Crystal & Symmetry & Case & Functional & Remark & Result \\
\hline
(Al,Lu)O$_x$-inserted amorphous SiO$_2$/HfO$_2$ (inserted cations: 75% Al, 25% Lu) & - & - & ML-DFT-r2SCAN & a learned potential made the glass; this method failed a lab check; the HfO2 is largely crystalline & ΔV$_{th}$ 0.03 V \\
amorphous Ge0.6Al0.4Se1.8 on Ge & - & - & ML-r²SCAN with hybrid band edges & a learned potential made the glass; this method failed a lab check & CBO (barrier for electrons) 1.5 eV \\
Cs3ThF7 & Cm & - & ML-DFT-r2SCAN & - & predicted band gap 6.6 eV \\
Bi2MgO5 & Pbca & In on Mg's site & an ML model of the study of a defect (r²SCAN, against HSE06's band edges) & further charges may be stable & ΔH$_f$ of the defect at E$_F$ = E$_{VBM}$ + E$_g$/2 in its most favorable growth limit -0.3 eV \\
a-Ga$_{0.07}$Ge$_{0.29}$Se$_{0.64}$ & - & - & ML-DFT-HSE06 & a learned potential made the glass & predicted band gap excluding tail states 2.1 eV \\
a-In$_{0.12}$Si$_{0.17}$As$_{0.04}$S$_{0.67}$ & - & - & ML-DFT-r2SCAN & a learned potential made the glass & static relative permittivity 8 \\
film of cubic YIr$_2$(111) on hexagonal MoSe$_2$(0001) & - & - & ML-r²SCAN+rVV10 & this method failed a lab check & ideal work of separation (W$_{sep}$) 1.4 J/m² \\
LiRh$_6$In$_5$ & P2/m & (0 0 1) facet & ML-DFT-r2SCAN & - & work function 4.4 eV \\
ML GaTe in contact with Ga(010) & - & - & ML-r²SCAN+rVV10 with HSE06 band edges & this method failed a lab check & electron injection barrier 0.7 eV \\
Tb$_2$Mn$_2$O$_7$ & Fd$\bar{3}$m & (1 1 0) facet & ML-DFT-r2SCAN & - & surface energy 1.7 J/m² \\
a-Bi$_{0.47}$Si$_{0.43}$S$_{0.1}$ & - & - & ML-r²SCAN+rVV10 & a learned potential made the glass & density (d) 5.7 g/cm^3 \\
Zr2RuAl & Fm-3m & (311) surface & ML-DFT-r2SCAN & - & work function 3.6 eV \\
amorphous Fe70B13Nb9Hf8 & - & - & ML-DFT-r2SCAN & a learned potential made the glass & density (d) 8.5 g/cm^3 \\
GaAs0.875P0.125/GaAs on GaAs0.8125P0.1875(001) & - & - & ML-HSE06 with spin–orbit coupling & this method failed a lab check & conduction band offset ΔE$_c$ (positive if lower in GaAs$_{0.875}$P$_{0.125}$) -0.1 eV \\
AgZn$_2$InTe$_4$ & I$\bar{4}$2m & point defect Sr$_{\mathrm{In}}$ & ML-r²SCAN+rVV10 with HSE06 band edges & further charges may be stable & (1+/0) defect level above the top of the valence band 0.0 eV \\
Ti$_4$NbGe$_3$ & I4/mcm & - & ML-DFT-r2SCAN & - & intrinsic resistivity at 300 K 87 μΩ·cm \\
Sc(0001) coating on RuO$_2$(110) & - & - & ML-r²SCAN+rVV10 & this method failed a lab check & separation work 5.8 J/m² \\
Gd$_{14}$Ni$_4$Sb$_7$Pt$_7$Rh$_4$ & Pm & - & ML-r²SCAN+rVV10 & - & mean linear CTE at 300 K 10 10⁻⁶/K \\
interface of AlGaAs (Al fraction 0.25) with InGaAs (In fraction 0.4375), coherently strained to (001)-oriented In$_{0.375}$Ga$_{0.625}$As & - & - & ML-HSE06 with spin–orbit coupling & this method failed a lab check & conduction band offset ΔE$_c$ (positive if lower in Al$_{0.25}$Ga$_{0.75}$As) -0.4 eV \\
interface of GaAsSb (Sb fraction 0.9375) with AlAsSb (Sb fraction 0.75), coherently strained to (001)-oriented GaSb & - & - & ML-HSE06 with spin–orbit coupling & this method failed a lab check & valence band offset ΔE$_v$ (positive if lower in AlAs$_{0.25}$Sb$_{0.75}$) 0.5 eV \\
Mg$_2$GaO$_2$(BO$_3$) & C2/c & - & ML-DFT-r2SCAN & - & shear modulus G 84 GPa \\
CsAc$_5$Te$_8$ & C2/m & - & ML-r²SCAN+rVV10 & - & predicted band gap 1.7 eV \\
Sr$_2$InCrTe$_5$ & Cmc2$_1$ & - & ML-r²SCAN+rVV10 & - & incompressibility 35 GPa \\
Na$_2$CdHgC$_2$Br$_{14}$ & P2 & - & ML-r²SCAN+rVV10 & - & hole effective mass m$_h$* 6 m0 \\